These calculated values have been blurred a little, so none is exact

| compound | symmetry | system | method | remark | result |
|---|---|---|---|---|---|
| beta-Ga2O3 | - | Ge on Ga's site next to Zn on Ga's site | approximate HSE06 | - | complex binding energy, Ge_Ga(+1) + Zn_Ga(-1) → Ge_Ga–Zn_Ga(0) 0.81 eV |
| α-Al2O3 | - | substitutional zinc on the aluminum sublattice paired with a Cu_i interstitial | approximate HSE06 | Zn_Al–Cu_i can rearrange into a lower defect | +1/0 thermodynamic level (from VBM) 3.59 eV |
| GaAs | F-43m | interstitial aluminum diffusion, zinc-blende, charge +3 | approximate r2SCAN | - | hopping barrier for long-range diffusion (in all three dimensions) 1.39 eV |
| crystalline InGaZnO4, with Ga and Zn ordered in rows | - | one F atom in an interstitial position next to Sn substituting for Ga | approximate HSE06 | F_i can rearrange into a lower defect | binding energy for Sn_Ga(+1) + F_i(-1) → Sn_Ga–F_i(0) 0.67 eV |
| A-La2O3 | - | nearest-neighbor pair of a H interstitial and Hf replacing a La atom | approximate HSE06 | a level of Hf_La–H_i(-2) may be missing | association energy for Hf_La(-1) + H_i(-1) → Hf_La–H_i(-2) -0.3 eV |
| 2H-WSe2 | P63/mmc | N on Se's site next to Nb on W's site | approximate HSE06 | - | 0/-1 level, VBM-referenced 0.51 eV |
| alpha-quartz SiO2 | - | complex of a Ge atom occupying a Si site and Mg in place of one Si atom | approximate HSE06 | - | transition level for -1/-2 relative to the VBM 2.79 eV |
| ferroelectric orthorhombic HfO2 | - | substitutional F on the O sublattice next to a vacancy on the Hf site | approximate HSE06 | F_O–v_Hf can rearrange into a lower defect | E(-1/-3) − E_VBM 1.35 eV |
| hafnon, HfSiO4 | - | O vacancy paired with the O vacancy | approximate HSE06 | - | reaction energy gain for v_O(0) + v_O(0) → v_O–v_O(0) -0.29 eV |
| wurtzite GaN | - | B_Ga bound to a nearest-neighbour Ga vacancy with charge -3 | approximate HSE06 | - | energy barrier for diffusion (excluding formation) (in all three dimensions) 2.13 eV |
| 3C-SiC | - | C vacancy immediately neighbouring the P-on-Si substitution | approximate HSE06 | - | energy gain upon P_Si(+1) + v_C(0) + e⁻ → P_Si–v_C(0) 1.1 eV |
| monoclinic ZrO2 | P21/c | Ga_Zr-Mg_Zr pair | approximate HSE06 | the host may rearrange around Ga_Zr–Mg_Zr(-1) | complex binding energy for total charge -1 1.05 eV |
| rock-salt MgO | - | interstitial H beside N substituting for O | approximate HSE06 | - | binding energy (positive if they attract) (Fermi level at the conduction band's bottom) -0.67 eV |
| zinc-blende InP | F-43m | complex of Mg on the In sublattice and P at a site normally held by In at nearest-neighbour separation | approximate HSE06 | - | neutral-state association energy 1.05 eV |
| bixbyite In2O3 | - | Zn replacing an In atom beside Ti substituting for In | approximate HSE06 | the host may rearrange around Ti_In–Zn_In(+2); the host may rearrange around Zn_In(+1) | association energy for Ti_In(+1) + Zn_In(+1) → Ti_In–Zn_In(+2) 0.1 eV |
| zinc-blende GaP | - | nearest-neighbour configuration of Si at a site normally held by Ga and Te at a site normally held by P | approximate HSE06 | - | +2/0 charge-state transition energy above the VBM 0.99 eV |